# Output of a DFT surrogate (not first-principles results)

| crystal | theory | electron barrier height [eV] |
|---|---|---|
| Tl(0001) on SnO2(100) (rutile structure) | ML-r2SCAN+rVV10 with HSE06 band edges | -0.7 |
| CaO(001) (rock salt type)–Cr(110) interface | ML-r2SCAN+rVV10 with HSE06 band edges | 2.0 |